Surrogate-model predictions

- SiC [F-43m], Mn(C) diffusing via V(C) in charge state +1, 3C: ML-r2SCAN rate-limiting migration barrier 5.77 eV